Neural-network predictions (not first-principles results):

Crystal & Space group & Case & Theory & Remark & Result \\
\hline
Sr2InNbO6 & P2_1/c & Mg atom occupying an In lattice site (MgIn) & ML-r2SCAN with HSE06 band edges & further charges may be stable & transition level above valence band (0/-1) 0.9 eV \\
FeGeNbO6 & P4_2nm & temperature: 300 & ML-DFT (r2SCAN) & - & mean lattice thermal conductivity with one isotope of each element at 300 K by the Boltzmann equation in r2SCAN 9 W/(m K) \\
CdBiS2 & Pnma & - & ML-r2SCAN and r2SCAN+rVV10 & - & electronic permittivity 9 \\
TbCaO3(10-10) slab & P6_3cm & - & ML-DFT (r2SCAN) & 4f levels left out & ionization energy 4.4 eV \\
manganese monoboride/zinc selenide (001) & - & - & ML-DFT (r2SCAN) & - & interface energy 2.7 J/m² \\
Au(111) on YTaO4(010) (M′-fergusonite structure) & - & - & ML-r2SCAN+rVV10 & this method failed a lab check & work of separation 0.5 J/m² \\
TmAlOSe2 & Pca2_1 & at 300 K & ML-DFT (r2SCAN) & - & isotopically pure lattice thermal conductivity 5 W/(m K) \\
BiAlO3/La0.5Y0.5ScO3 heterojunction, coherently strained to (001)-oriented K0.5Na0.5NbO3 & - & - & an ML model of a dielectric-dependent hybrid + spin-orbit coupling & this method failed a lab check & electron barrier from the first layer into the second 2.9 eV \\
Sr3Rh4Hg & R-3m & (01-18) surface & ML-DFT (PBEsol) & - & work function 3.1 eV \\
film of cobalt (0001) on C49-type titanium disilicide (010) & - & - & ML-r2SCAN+rVV10 & this method failed a lab check & work of separation 3.8 J/m² \\
Ba4Ac2O & P2_1/m & - & ML-DFT (r2SCAN) & without LO-TO splitting & highest zone-center phonon frequency 239 cm-1 \\
Rb3Np3PaBi2Ir2S14 & P1 & - & ML-r2SCAN+rVV10 & without LO-TO splitting & highest zone-center phonon frequency 358 cm-1 \\
C4H3BrN2O & P2_1/c & - & ML-r2SCAN+rVV10 & - & estimated band gap 2.9 eV \\
Mn3CoSn4F19 & P2_1 & - & ML-r2SCAN+U & without LO-TO splitting & highest zone-center phonon frequency 533 cm-1 \\
Zr3SiO8(100) slab & P-43m & - & ML-r2SCAN+rVV10 & - & surface energy 1.8 J/m2 \\
Dy2OSe2 & R3m & - & ML-r2SCAN+D4 & - & formation energy -2.8 eV/atom \\
MgPdPt2O6 & Cmmm & Gd on Pd's site & ML-hybrid DFT (HSE06) & further charges may be stable; 4f levels left out & transition level above valence band (+1/0) 1.8 eV \\
MnCr4Cd2GeO16 & P-3m1 & - & ML-r2SCAN+U & - & formation energy -1.7 eV/atom \\
Be2TeS & Pna2_1 & - & ML-r2SCAN+rVV10 & - & shear modulus 53 GPa \\
Zr2MoRuC4 & Pc & - & ML-r2SCAN, quasi-harmonic to first order & - & mean linear thermal expansion at 300 K by r2SCAN 6 10⁻⁶/K \\
AsOF & P21 & at 300 K & ML-r2SCAN+U & - & isotopically pure lattice thermal conductivity 1.5 W/(m K) \\
spinel MnRh2O4 & - & - & ML-r2SCAN+U & - & hole mass 4 m_e \\
Li3CuN3 & P21/m & - & ML-DFT (r2SCAN) & - & formation energy -0.3 eV/atom \\
BaCa3Si2O8 & P2_1 & - & ML-DFT (r2SCAN) & - & bulk modulus 93 GPa \\
a-Ta–Hf–O (22.2 at.% Ta, 7.4 at.% Hf and 70.4 at.% O) & - & - & ML-r2SCAN+rVV10 & a learned potential made the glass & Young's modulus 102 GPa \\
a-Sr–Zr–Hf–O (30.4 at.% Sr, 7.4 at.% Zr, 5.7 at.% Hf and 56.5 at.% O) & - & - & ML-r2SCAN+rVV10 & a learned potential made the glass & density 5.2 g/cm³ \\
Sb4Te3Se3 & Pmc2_1 & - & ML-DFT (r2SCAN) & - & electronic permittivity by r2SCAN 22 \\
P6/mmm TaB2(0001) on P-42m AgIn5Se8(001) & - & - & ML-r2SCAN+rVV10 with HSE06 band edges & this method failed a lab check & electron barrier 0.7 eV \\
CaGa2O4 & P21/c & N on O's site & ML-hybrid DFT (HSE06) & further charges may be stable & transition level above valence band (0/-1) 3.0 eV \\
SiNiB2 & Pnma & - & ML-DFT (r2SCAN) & - & phonon-limited resistivity at 300 K 21 μΩ cm \\
monolayer BiOCl on Pt(100) & - & - & ML-r2SCAN+rVV10 with HSE06 band edges & this method failed a lab check & electron barrier 0.2 eV \\
monolayer SnSe2 on Cu(100) & - & - & ML-r2SCAN+rVV10 & - & unrelaxed work of separation 3.1 J/m² \\